Surrogate-model predictions

[ML-HSE06] 3C-SiC, nearest-neighbour pair of one N atom in place of a host C atom and substitutional S on the C site: binding energy of the pair in charge state +1 = -0.11 eV